Neural-network predictions for known or invented materials:

1. monoclinic TiThRa2O6 (space group P2_1, monoclinic): ML-r²SCAN average linear thermal expansion coefficient at 300 K 9.9 10⁻⁶/K
2. NbRuAu (space group Cmcm): ML-r²SCAN, quasi-harmonic to first order direction-averaged linear expansion coefficient α_L(300 K) computed with the r2SCAN functional 9.1 10⁻⁶/K
3. rhombohedral TiIn2ZnO6 (space group R3, rhombohedral): ML-r²SCAN average linear thermal expansion coefficient at 300 K 7.9 10⁻⁶/K
4. trigonal Ga7Mn3Ti (space group P-3, trigonal): ML-r²SCAN, quasi-harmonic to first order direction-averaged linear expansion coefficient α_L(300 K) computed with the r2SCAN functional 17.6 10⁻⁶/K
5. rhombohedral Nb6Hf2Y2C9 (space group R3, rhombohedral): ML-r²SCAN average linear thermal expansion coefficient at 300 K 6.0 10⁻⁶/K
6. orthorhombic RbB3C4 (space group Ama2, orthorhombic): ML-r²SCAN+rVV10, quasi-harmonic to first order direction-averaged linear expansion coefficient α_L(300 K) computed with the r2SCAN functional 5.3 10⁻⁶/K
7. trigonal Hg4Sc3N2 (space group P-3m1, trigonal): ML-r²SCAN, quasi-harmonic to first order direction-averaged linear expansion coefficient α_L(300 K) computed with the r2SCAN functional 16.0 10⁻⁶/K
8. orthorhombic IrTbSb2 (space group Cmcm, orthorhombic): ML-r²SCAN, quasi-harmonic to first order direction-averaged linear expansion coefficient α_L(300 K) computed with the r2SCAN functional 11.4 10⁻⁶/K
9. rhombohedral InCdAsS (space group R3m, rhombohedral): ML-r²SCAN+rVV10, quasi-harmonic to first order direction-averaged linear expansion coefficient α_L(300 K) computed with the r2SCAN functional 4.7 10⁻⁶/K
10. Bi6MoO12 (space group R-3): ML-r²SCAN+rVV10 average linear thermal expansion coefficient at 300 K 10.4 10⁻⁶/K
11. Os4ZnAl6Si (space group C2): ML-r²SCAN, quasi-harmonic to first order direction-averaged linear expansion coefficient α_L(300 K) computed with the r2SCAN functional 6.7 10⁻⁶/K
12. orthorhombic Lu3Gd5O12 (space group I2_12_12_1, orthorhombic): ML-r²SCAN, quasi-harmonic to first order direction-averaged linear expansion coefficient α_L(300 K) computed with the r2SCAN functional 6.6 10⁻⁶/K
13. Hg3BeSe4 (space group I-42m): ML-r²SCAN, quasi-harmonic to first order direction-averaged linear expansion coefficient α_L(300 K) computed with the r2SCAN functional 6.7 10⁻⁶/K
14. Pd6Tl2H (space group P4/mmm): ML-r²SCAN, quasi-harmonic to first order direction-averaged linear expansion coefficient α_L(300 K) computed with the r2SCAN functional 15.5 10⁻⁶/K
15. monoclinic Sc4Er2Si6O21 (space group C2/m, monoclinic): ML-r²SCAN, quasi-harmonic to first order direction-averaged linear expansion coefficient α_L(300 K) computed with the r2SCAN functional 2.5 10⁻⁶/K
16. Ti2PdAu (space group P4/mmm): ML-r²SCAN, quasi-harmonic to first order direction-averaged linear expansion coefficient α_L(300 K) computed with the r2SCAN functional 11.2 10⁻⁶/K
17. monoclinic Sm2TbSi2Cl5O6 (space group C2/m, monoclinic): ML-r²SCAN average linear thermal expansion coefficient at 300 K 7.9 10⁻⁶/K
18. orthorhombic NiGaInMg (space group Pbcn, orthorhombic): ML-r²SCAN, quasi-harmonic to first order direction-averaged linear expansion coefficient α_L(300 K) computed with the r2SCAN functional 17.3 10⁻⁶/K
19. cubic Ga2Al6Hf6PN (space group Fd-3m, cubic): ML-r²SCAN average linear thermal expansion coefficient at 300 K 9.8 10⁻⁶/K
20. tetragonal CuMn3 (space group P-4m2, tetragonal): ML-r²SCAN average linear thermal expansion coefficient at 300 K 15.6 10⁻⁶/K
21. tetragonal Al5LiS8 (space group P-4m2, tetragonal): ML-r²SCAN, quasi-harmonic to first order direction-averaged linear expansion coefficient α_L(300 K) computed with the r2SCAN functional 6.9 10⁻⁶/K
22. cubic AlYCoTi (space group F-43m, cubic): ML-r²SCAN, quasi-harmonic to first order direction-averaged linear expansion coefficient α_L(300 K) computed with the r2SCAN functional 11.0 10⁻⁶/K
23. cubic Ni2CdBr6 (space group Pa-3, cubic): ML-r²SCAN, quasi-harmonic to first order direction-averaged linear expansion coefficient α_L(300 K) computed with the r2SCAN functional 20.2 10⁻⁶/K
24. orthorhombic Ni3Fe20Ga3CdB8 (space group Cmc2_1, orthorhombic): ML-r²SCAN, quasi-harmonic to first order direction-averaged linear expansion coefficient α_L(300 K) computed with the r2SCAN functional 10.7 10⁻⁶/K